Properties predicted by machine learning for real and hypothetical materials (not calculations)

| Crystal | Symmetry | Case | Theory | Remark | Result |
|---|---|---|---|---|---|
| Cs₂NaVSF₅ | I4mm | - | ML-r2SCAN+U shifted to the HSE06 gap | - | lowest photon energy with direct absorption coefficient α_dir ≥ 1 μm⁻¹ 4.31 eV |
| Sr-Sn-In compound SrSn₄In₈ | I4/mmm | - | ML-r2SCAN | - | Pugh's ratio B/G 5.47 |
| strontium gold germanide SrAu₂Ge₄ | Fddd | neutral gold-site vacancy (VAu), Au-rich | ML-r2SCAN | - | unrelaxed formation energy E_f 1.19 eV |
| NaLi7Hf4Te12 | P4/mmm | - | ML-GW (G₀W₀@HSE06) | - | predicted smallest direct gap including spin–orbit coupling (SOC) 0.93 eV |
| Ag16CdBe7Ge8S32 | I-4 | - | ML-r2SCAN | - | valence-band separation E_v1 − E_v2 0.035 eV |
| cubic Fe(110)/pyrite-type RuTe₂(100) contact | - | - | ML-r2SCAN+rVV10 with HSE06 band edges | this method failed a lab check | barrier height Φ_Bp 1.14 eV |
| Ni-Ir-Ru-Rh compound Ni₁₃Ir₃Ru₂₆Rh₆ | I4mm | - | ML-r2SCAN | - | wavelength of the dip in reflectivity 495 nm |
| InBH14N4F8 | C2/m | (101) surface | ML-r2SCAN+rVV10 | - | predicted surface band gap 5.61 eV |
| Hf₃Mg₃Sn₃Bi₃Pd₂Ru₄ | Cmmm | - | ML-r2SCAN | - | cohesive energy (E_coh) 4.52 eV per atom |
| potassium vanadium oxide KV₂O₅ | Pnma | - | ML-r2SCAN+U | - | elastic stiffness constant C13 23 GPa |
| SnGe₂O₆ | C2/m | - | ML-r2SCAN + SOC | - | spin splitting of the valence band 0.00 meV |
| LaCeH2Br4 | P-6m2 | - | ML-r2SCAN+rVV10 shifted to the HSE06 gap | - | lowest photon energy with direct absorption coefficient α_dir ≥ 1 μm⁻¹ 4.16 eV |
| ZrTa6NiO2 | Cmcm | - | ML-PBEsol | - | V/N 14.8 Å³/atom |
| Al₂PNO₈ | P2/c | - | ML-HSE06, of the electrons alone, at long wavelengths | - | optical birefringence 0.064 |
| MgZn₂Sn₃Rh₆O₁₈ | P-1 | temp. 300 K | ML-r2SCAN | - | τ_median of heat-conducting phonons 33.3 ps |
| Mo2Ir3Y2 | C2/m | - | ML-r2SCAN | - | ρλ 16.9 ×10⁻¹⁶ Ω m² |